{"formula": "Si (100) with an AuSn (0001) overlayer", "xc": "ML-r2SCAN+rVV10", "remark": "this method failed a lab check", "work of separation [J m-2]": 2.18}
{"formula": "LaY7O12", "sg": "C2/c", "case": "C replacing O", "xc": "ML-DFT-HSE06", "remark": "further charges may be stable", "charge-state transition level (0/-1) referenced to the VBM [eV]": 3.25}
{"formula": "MnRu5Al6", "sg": "Cmmm", "xc": "ML-DFT-r2SCAN", "B_0 [GPa]": 201}
{"formula": "Hf3Ge (110) with an YGa2 (10-11) overlayer", "xc": "ML-r2SCAN+rVV10", "remark": "this method failed a lab check", "work of separation [J m-2]": 2.96}
{"formula": "BeZn2P2", "sg": "I-42d", "xc": "ML-G0W0 with spin-orbit coupling", "predicted VBM–CBM gap [eV]": 1.51}
{"formula": "MgNiMnO4", "sg": "C2/c", "xc": "ML-r2SCAN+U", "E_f [eV/atom]": -2.05}
{"formula": "TaNi2 on SiGe(110)", "xc": "ML-DFT-r2SCAN", "interfacial energy per unit area (γ_int) [J m-2]": 0.44}
{"formula": "BaCdO2(001) surface", "sg": "Pnma", "case": "from the bulk band edges", "xc": "ML-DFT-HSE06", "E_vac − E_VBM [eV]": 5.97}
{"formula": "Sc4GeN(31-1) surface", "sg": "C2/m", "xc": "ML-DFT-r2SCAN", "surface energy per unit area [J m-2]": 1.22}
{"formula": "TlZnCsCl6", "sg": "P312", "xc": "ML-r2SCAN+rVV10", "m_h* [m_e]": 10.3}
{"formula": "NdCoSi", "sg": "P4/nmm", "case": "neutral vacant Nd site, neodymium-rich environment", "xc": "ML-DFT-r2SCAN", "E_f [eV]": 3.60}
{"formula": "Sc(NH3)Cl3", "sg": "P-1", "xc": "ML-DFT-r2SCAN", "E_f [eV/atom]": -1.45}